A fitted model's guesses for possibly hypothetical materials (not simulated directly)

We ran ML-r²SCAN on a (001)-oriented surface of barium lanthanum silicide (Ba5LaSi6) (space group Pnma, #62) and found that its r²SCAN ΔE_ads(H) is -0.52 eV.

We ran ML-r²SCAN on Pm3Zn2Pt2Rh4Au5 (space group P2/m) and found that its free-carrier plasma frequency is 3.40 eV.

When the (10-10) surface of GeSi4C5 (space group P63mc) is calculated with ML-r2SCAN+rVV10, the ionization potential is 5.38 eV.

When OsO2 on F-terminated diamond(001) is calculated with ML-r²SCAN, the interfacial energy is -3.74 J/m^2.

When NbPtSi on InP(110) is calculated with ML-r²SCAN, the interfacial energy is 1.14 J/m^2.

When barium aluminum germanide (BaAl2Ge) (space group Pm, #6) is calculated with ML-r²SCAN, the heat of formation is -0.39 eV/atom.

When Zn16CdGa8Al7Te32 (space group I-4, #82) is calculated with ML-r2SCAN+rVV10, the estimated energy band gap is 0.00 eV.

We ran ML-r²SCAN on the Zr-Sc-Mo compound ZrSc2Mo (space group Immm, #71) and found that its free-carrier plasma frequency is 3.67 eV.

We ran ML-r²SCAN on amorphous Al55Ta30Si15 oxide (remark: a learned potential made the glass) and found that its estimated energy gap including band tails is 3.85 eV.

When LaPt2O4 (space group P42/mmc) is calculated with ML-r²SCAN, the heat of formation is -1.67 eV/atom.

When a Pr-for-H substitution (Pr_H) in C4H8ErNO8 (space group P2_1, #4) (under the most favorable growth conditions for the defect) is calculated with ML-r2SCAN+rVV10 with HSE06 band edges (remark: further charges may be stable), the formation energy with the Fermi level at midgap is 3.85 eV.

When a (10-11)-oriented surface of Ca-Pd-Ag compound Ca2Pd5Ag12 (space group R-3m, #166) is calculated with an ML model of the study of adsorption in HSE06+D4 (starting from r2SCAN's structures), the E_ads of CO (HSE06+D4) is -1.62 eV.